# Predictions of a model fitted to DFT for known or invented materials

ML-HSE06 run on Te₃Se in P1 finished: predicted band gap Eg = 0.7 eV
ML-HSE06 run on In₃Ag₂Bi₂ in Immm finished: predicted band gap Eg = 0.0 eV
ML-HSE06 run on LiInGeS4 in I-4 finished: predicted band gap Eg = 3.6 eV
ML-HSE06 run on Ca₅N₂S₂ in C2/m finished: predicted band gap Eg = 2.2 eV
ML-HSE06 run on TlSrSCl in R3m finished: predicted band gap Eg = 3.5 eV
ML-HSE06 run on beryllium diphosphide in Pna2₁ finished: predicted band gap Eg = 1.9 eV
ML-HSE06 run on Dy6Pt2O in P21/c (remark: 4f levels left out) finished: predicted band gap Eg = 0.0 eV
ML-HSE06 run on La₃PtAl₅O₁₄ in P321 finished: predicted band gap Eg = 4.5 eV
ML-HSEsol run on Sr4HfN4 in P-43m finished: predicted band gap Eg = 2.0 eV
ML-HSE06 run on ordered Zr₀.₉₃₇₅Hf₀.₀₆₂₅O₂ in P1 finished: predicted band gap Eg = 5.4 eV
ML-HSE06 run on Rb₃Tl₂MgF₉ in P3̄m1 finished: predicted band gap Eg = 1.0 eV
ML-HSE06 run on Ga₂TaSn₃O₁₂ in C2/m finished: predicted band gap Eg = 0.1 eV
ML-HSE06 run on Eu₃Mg₄Zn₂Sb₆ in Cm finished: predicted band gap Eg = 0.4 eV
ML-HSE06 run on Li₄CrAsO₆ in Fmmm finished: predicted band gap Eg = 4.3 eV
ML-HSE06 run on CsRb₃K₂F₆ in C2/m finished: predicted band gap Eg = 7.6 eV
ML-HSE06 run on Magnéli phase tetratitanium heptoxide finished: predicted band gap Eg = 1.3 eV
ML-HSE06 run on γ-tantalum oxynitride finished: predicted band gap Eg = 3.4 eV
ML-HSE06 run on Ba3Ga3SbSi2O14 in P321 finished: predicted band gap Eg = 5.3 eV
ML-HSE06 run on BaZrN₂ in P4/nmm finished: predicted band gap Eg = 2.1 eV
ML-HSE06 run on GeSrSbO4·8H2O in I41md finished: predicted band gap Eg = 3.6 eV
ML-HSE06 run on As3F8·12H2O in P-1 finished: predicted band gap Eg = 4.7 eV
ML-HSE06 run on EuCaS2 in C2/m finished: predicted band gap Eg = 1.3 eV
ML-HSE06 run on ordered Cs₂CdGe₀.₅Si₀.₅Se₄ in Cc finished: predicted band gap Eg = 2.6 eV
ML-HSE06 run on HgBe₃O₄ in Pmn2₁ finished: predicted band gap Eg = 3.0 eV